Machine-learning estimates, not calculations

Crystal & Symmetry & Case & Functional & Result \\
\hline
Si & - & Sb on a lattice site neighboring the vanadium interstitial & ML-predicted HSE06 hybrid DFT & pairing energy for (Sb$_{Si}$-vanadium$_{i}$)$^{0}$ formed from Sb$_{Si}^{+}$ + vanadium$_{i}^{0}$ + e⁻ (positive if bound) 0.34 eV \\
rutile GeO2 & P42/mnm & first-neighbour pair formed by Y substituting for Ge and the Mn interstitial & ML-predicted HSE06 & association energy for Y_Ge(-1) + Mn_i(+1) → Y_Ge–Mn_i(0) 0.81 eV \\
diamond (C) & - & N_C-O_C pair & ML-predicted HSE06 & binding energy (positive if they attract) (N_C(0) + O_C(-1) → N_C–O_C(-1)) 4.43 eV \\
bulk 2H-WS2 & - & Mg-on-W substitution next to interstitial Na & ML-HSE06 & binding energy (positive if they attract) (Mg_W(-2) + Na_i(+1) → Mg_W–Na_i(-1)) 1.13 eV \\